Sb2SeSI2 (space group Pm, no. 6) was studied in ML-r2SCAN+rVV10, where its effective hole mass for density of states calculations equals 2.61 m_e.